| crystal | space group | method | remark | result |
|---|---|---|---|---|
| monoclinic YCoRh11 | C2/m | ML-r2SCAN | - | interband ε2 (0.5 eV) 195 |
| GeSiSe glass (atomic ratio Ge:Si:Se = 31:34:35) | - | ML-r²SCAN+rVV10 | a learned potential made the glass | mean coordination 3.3 |
| triclinic Pb2P2O7 | P-1 | ML-r2SCAN | - | vibrational free energy (200 K) 63.2 meV/atom |
| hexagonal EuCo5 | P6/mmm | ML-r2SCAN | - | lowest plasma frequency 3.24 eV |